Crystal  Symmetry  Case  Method  Remark  Result
Ti2CTe2  P-3m1  (01-11) surface  ML-GGA-PBEsol  -  γ_surf 0.29 J m-2
film of cubic zinc sulfide (110) on tetragonal Ba3TiS5(001)  -  -  ML-r2SCAN+rVV10 with HSE06 band edges  -  VBM of ZnS relative to Ba3TiS5 -1.03 eV
amorphous Si82Sr18 oxynitride with 14% N  -  -  ML-r2SCAN+rVV10  a learned potential made the glass  formation energy E_f -2.75 eV/atom
triclinic ordered Mg1.5Zn1.5MnO4  #1  (001) face  ML-r²SCAN  -  γ_surf 1.09 J m-2
amorphous La53Zr26Hf21 oxide  -  -  ML-r2SCAN+rVV10  a learned potential made the glass  formation energy E_f -3.74 eV/atom
cubic Pt-Ga-Al compound PtGaAl  #216  -  ML-r²SCAN  -  B0 138 GPa
AgAlTeSe  Cc  at 300 K  ML-r2SCAN+rVV10  -  monoisotopic lattice thermal conductivity 0.93 W/m·K
trigonal Nb7Co2MoRu2Rh8  #156  -  ML-r²SCAN  -  Drude plasma frequency 2.68 eV
tetragonal LaBiCu2O2Se2  #99  point defect Li(Cu), in the growth that favours it most  ML-r2SCAN with HSE06 band edges  further charges may be stable  formation energy (EF = Eg/2) 0.40 eV
non-crystalline Ca0.45La0.38W0.17O1.53  -  -  ML-r2SCAN+rVV10  a learned potential made the glass  formation energy E_f -3.23 eV/atom
monoclinic CdTm2Si3O10  #11  -  ML-r²SCAN  without LO-TO splitting  highest Γ-point phonon frequency 1092 cm⁻¹
NbNi3 on Ge(110)  -  -  ML-r²SCAN  -  specific interfacial energy 0.69 J m-2